| Formula | Symmetry | System | Method | Isotopically pure lattice thermal conductivity [W/(m K)] |
|---|---|---|---|---|
| strontium lead chloride (SrPbCl4) | Pmn21 | at 300 kelvin | ML-r²SCAN+rVV10 | 0.9 |